Si(001) with a PtCoO2 overlayer by ML-r2SCAN meta-GGA => interface energy -4.82 J/m²
junction between AlAs0.375Sb0.625 and In0.9375Al0.0625As0.4375P0.5625 (substrate: InP(110)) by ML-HSE06+SOC (remark: this method failed a lab check) => electron barrier from the first layer into the second -0.60 eV
orthorhombic BeS5Sr2Zr [Cmc2_1] by ML-HSE06 hybrid DFT => estimated band gap 1.83 eV
monoclinic BeMg2S6Zn3 [P2_1], at 300 K by ML-r2SCAN meta-GGA => isotopically pure lattice thermal conductivity 12.1 W/(m K)
NdS2(100) (P2_1/c) with a Mo5Si3(110) (I4/mcm) overlayer by ML-r2SCAN+rVV10 with HSE06 band edges (remark: this method failed a lab check; 4f levels left out) => electron barrier -0.34 eV
cubic IrN2Na4 [Fm-3m] by ML-r2SCAN meta-GGA => energy of formation -0.06 eV per atom
a-SiO2–Ta2O5–Sc2O3 (68.4 mol% SiO2, 19.7 mol% Ta2O5, 11.8 mol% Sc2O3) by ML-r2SCAN meta-GGA (remark: a learned potential made the glass) => formation energy -3.04 eV/atom
trigonal Fe7Ga16Sc6 [P-3m1], (0001) surface by ML-r2SCAN+rVV10 => surface energy 1.65 J/m²
amorphous Hf65La21Ga14 oxynitride with 21% N by ML-r2SCAN+rVV10 (remark: a learned potential made the glass) => Young's modulus 126 GPa
Sc6H4PdRhAu2 [Pmmm] by ML-r2SCAN meta-GGA => estimated band gap 0.00 eV
Bi2OS2(001) (P4/nmm) on top of GdScO3(110) (Pnma) by ML-r2SCAN+rVV10 with HSE06 band edges (remark: 4f levels left out) => valence offset (film less substrate) 1.65 eV
Y11Si2Ag7Pd [Imma] by ML-r2SCAN meta-GGA => plasma frequency 2.23 eV